Estimated by a model fitted to DFT

delafossite PtCoO2(0001) grown on body-centered tetragonal In(101) was studied in ML-predicted r2SCAN+rVV10, where its work of separation equals 4.25 J/m².